At the ML-r2SCAN+U+rVV10 level, Ni$_{4}$SbP$_{3}$Se$_{10}$ (space group P3m1, #156) shows a rigidity modulus of 19.7 GPa.
At the ML-r2SCAN level, Hf$_{3}$Mg$_{3}$Al$_{2}$Ga$_{4}$Pd$_{6}$ (space group P$\bar{3}$m1, #164) shows a rigidity modulus of 44.1 GPa.
At the ML-r2SCAN+rVV10 level, amorphous Ge$_{38}$As$_{62}$ (at.%) (remark: a learned potential made the glass) shows a Young's modulus E of 45.6 GPa.
At the ML-r2SCAN level, a dilute solid solution of zirconium in manganese metal (Mn) (space group P4$_{1}$32, #213) shows a solution energy E$_{sol}$ (elemental solute reference) of 0.18 eV.
According to ML-r2SCAN, Ru$_{3}$RhSi$_{4}$ (space group Im$\bar{3}$m, #229) has a plasma energy of 5.41 eV.
According to ML-HSE06 with spin–orbit coupling, the GaP$_{0.25}$As$_{0.75}$/Al$_{0.5}$In$_{0.5}$P heterojunction, strained to Al$_{0.75}$Ga$_{0.25}$As (001) (remark: this method failed a lab check) has a band offset CBM(In$_{0.5}$Al$_{0.5}$P) − CBM(GaAs$_{0.75}$P$_{0.25}$) of 0.02 eV.
At the ML-r2SCAN level, Pd$_{2}$ZnCd$_{8}$ (space group Immm, #71) shows a rigidity modulus of 22.8 GPa.
At the ML-r2SCAN level, Co$_{2}$NiPt$_{3}$(001) surface (space group P4/mmm, #123) shows a surface energy per unit area of 2.12 J/m^2.
According to ML-HSE06, CuSiTeB6 (space group C2/c) has an optical dielectric constant of 9.2.
According to an ML model of a learned potential, amorphous Si25S56Ge19 has a ρ$_{mass}$ of 2.20 g/cc.
According to ML-HSE06, ordered RbI$_{0.6}$Br$_{0.4}$Cl$_{2}$ (space group R$\bar{3}$m, #166) has an estimated E$_{g}$ of 2.64 eV.
According to ML-r2SCAN with HSE06 band edges, LaPt5 on ZnO(000-1) (remark: this method failed a lab check) has a Schottky barrier height for electrons of 0.42 eV.